# Neural-network predictions for real and hypothetical materials

(100) K5PuO6 surface in C2/m, monoclinic, from the bulk band edges / ML-DFT-HSE06 / ionization potential (IP) 3.83 eV
(-113) Ba2CaB6O12 surface in P-1, triclinic, from the bulk band edges / ML-DFT-HSE06 / ionization potential (IP) 7.40 eV
(10-14) GaCr(BO3)2 surface in R-3, rhombohedral, from the bulk band edges / ML-DFT-HSE06 / ionization potential (IP) 8.46 eV
(331) Mg2RuH6 surface in Fm-3m, cubic, from the bulk band edges / ML-DFT-HSE06 / ionization potential (IP) 6.91 eV